{"compound": "tetragonal Sc2MgCo4P3", "space_group": "P-4m2", "method": "ML-r2SCAN meta-GGA", "volume-normalized absorption cross section of a small nanosphere in water (400–700 nm) [μm²/μm³]": 15.9}